These calculated values have been blurred a little, so none is exact

β-Ga2O3, Al occupying one Ga site as a nearest neighbour of Mg occupying one Ga site by approximate HSE06 => binding energy (attraction positive) for Al_Ga(0) + Mg_Ga(0) → Al_Ga–Mg_Ga(0) 0.18 eV
bulk hexagonal BN, nearest-neighbor pair of Si replacing a B atom and a C atom occupying a N site by approximate HSE06 => neutral binding energy 2.49 eV
silicon, Ga on Si's site next to interstitial F by approximate HSE06 => energy lowering upon pairing, Ga_Si(-1) + F_i(+1) → Ga_Si–F_i(0) 1.15 eV
3C-SiC, complex of N replacing a C atom and an O_C substitution by approximate HSE06 => complex binding energy, N_C(+1) + O_C(0) → N_C–O_C(+1) 0.24 eV
hexagonal La2O3, nearest-neighbor pair of Sr in place of one La atom and Hf at a La site by approximate HSE06 => binding energy (positive if they attract) (Hf_La(+1) + Sr_La(0) → Hf_La–Sr_La(+1)) 0.43 eV
baddeleyite (ZrO2), Mg-on-Zr substitution as a nearest neighbour of Sc occupying one Zr site by approximate HSE06 (remark: the host may rearrange around Mg_Zr–Sc_Zr(0)) => binding energy with pair and constituents neutral 0.46 eV
HfZrO4 (Pc), Al_Hf substitutional defect as a nearest neighbour of F on the O sublattice, an ordered alloy by approximate HSE06 => pair binding energy (Al_Hf(-1) + F_O(+1) → Al_Hf–F_O(0)) 0.66 eV
α-quartz SiO2, nearest-neighbour pair of a single H interstitial and an extra F atom between lattice sites by approximate HSE06 (remark: F_i can rearrange into a lower defect) => binding energy (Fermi level at the conduction band's bottom) -0.76 eV
bixbyite Y2O3, Si at a site normally held by Y as a nearest neighbour of substitutional Ge on the Y site by approximate HSE06 => binding energy for all-neutral constituents 3.3 eV
2H-MoS2 (P63/mmc), vacancy of Mo next to a vacancy of Mo by approximate HSE06 (remark: v_Mo–v_Mo can rearrange into a lower defect) => reaction energy gain for v_Mo(-1) + v_Mo(-1) → v_Mo–v_Mo(-2) 2.2 eV
wurtzite GaN, Fe on Ga's site next to Mg on Ga's site by approximate HSE06 => binding energy with the Fermi level at the conduction band's bottom -0.23 eV
monoclinic HfO2, nearest-neighbor pair of a S atom occupying an O site and substitutional Nb on the Hf sublattice by approximate HSE06 (remark: a level of Nb_Hf–S_O may be missing) => reaction energy gain for Nb_Hf(-1) + S_O(0) → Nb_Hf–S_O(-1) 0.8 eV
zinc-blende GaAs, C_As-H_i complex by approximate HSE06 => binding energy when E_F lies at the valence band's top 1.55 eV
cubic ZnSe, In on Zn's site next to a vacancy of Zn by approximate HSE06 => Fermi-level-dependent binding energy at mid-gap 0.53 eV
sinoite (Si2N2O), Al_Si-Al_Si pair by approximate HSE06 => complex binding energy, Al_Si(0) + Al_Si(+1) → Al_Si–Al_Si(+1) 0.35 eV
quartz-type GeO2, one N atom in place of a host O atom immediately neighbouring Si at a site normally held by Ge by approximate HSE06 => charge-neutral pair binding energy 0.47 eV
w-AlN, B substituting for Al paired with Si at an Al site by approximate HSE06 => defect-pair binding energy for B_Al(0) + Si_Al(+1) + e⁻ → B_Al–Si_Al(0) 0.89 eV
In0.5Ga0.5As, with In and Ga in alternate (001) planes (the real alloy is mostly random), S-on-As substitution in the first coordination shell of the In monovacancy by approximate HSE06 (remark: v_In can rearrange into a lower defect) => binding energy for E_F pinned at mid-gap 0.78 eV
tetragonal SrTiO3 (I4/mcm), single F atom replacing O with the O vacancy as its nearest neighbour by approximate HSE06 (remark: sensitive to the host's soft mode; the perfect host can distort, which the reference lacks) => equilibrium binding energy at the conduction band's bottom 0.18 eV
bixbyite In2O3, Sn on In's site next to a vacancy of In by approximate HSE06 (remark: the host may rearrange around Sn_In–v_In(+2); the host may rearrange around v_In(+1)) => energy released by the reaction Sn_In(+1) + v_In(+1) → Sn_In–v_In(+2) 0.54 eV
alpha-Al2O3, nearest-neighbour pair of an extra O atom between lattice sites and the Hf-on-Al substitution by approximate HSE06 (remark: the host may rearrange around Hf_Al–O_i(-2)) => binding energy for Hf_Al(0) + O_i(-2) → Hf_Al–O_i(-2) 1.82 eV
litharge-type SnO, Y_Sn substitution beside F replacing an O atom by approximate HSE06 (remark: F_O–Y_Sn(+2) has rearranged away from the named sites) => binding energy (positive if they attract) (F_O(+1) + Y_Sn(+1) → F_O–Y_Sn(+2)) 0.26 eV